Estimated by a model fitted to DFT

When B on C's site next to Bi on C's site in 4H-SiC (P63mc) is calculated with ML-predicted HSE (remark: shallow levels aren't counted), the transition level above valence band (+1/0) is 0.83 eV.
When I on O's site next to Ni on Hf's site in monoclinic HfO2 (P21/c) is calculated with ML-estimated HSE (remark: shallow levels aren't counted), the transition level above valence band (-2/-3) is 5.43 eV.
We ran ML-HSE on sulfur on a lattice site adjacent to tellurium on a lattice site in alpha-germanium (remark: shallow levels aren't counted) and found that its transition level above valence band (+2/0) is 0.65 eV.
When a germanium-for-yttrium substitution adjacent to a phosphorus-for-oxygen substitution in cubic yttrium oxide is calculated with ML-estimated HSE (remark: shallow levels aren't counted), the transition level above valence band (0/-2) is 4.2 eV.
We ran ML-predicted HSE on Li on Sc's site next to Zr on Sc's site in cubic Sc2O3 (Ia-3) (remark: shallow levels aren't counted) and found that its transition level above valence band (+2/+1) is 0.45 eV.
We ran ML-HSE on a scandium-for-silicon substitution adjacent to fluorine in an interstitial position in alpha-quartz silica (remark: shallow levels aren't counted) and found that its transition level above valence band (0/-1) is 2.11 eV.
When a scandium-for-gallium substitution adjacent to cobalt in an interstitial position in wurtzite gallium nitride (P63mc) is calculated with ML-predicted HSE (remark: shallow levels aren't counted), the transition level above valence band (+3/+2) is 0.1 eV.
We ran ML-predicted HSE on Re on Zn's site next to Sn on Zn's site in wurtzite ZnO (P63mc) (remark: shallow levels aren't counted) and found that its transition level above valence band (+2/+1) is 2.07 eV.